Values estimated by a neural network for possibly hypothetical materials.

We ran ML-r2SCAN meta-GGA on CaTaSbO6(010) surface [Pna21] and found that its γ_surf is 1.33 J/m2. We ran ML-r2SCAN meta-GGA on a Ca2N contact to diamond (111) and found that its interfacial energy is 3.09 J/m2.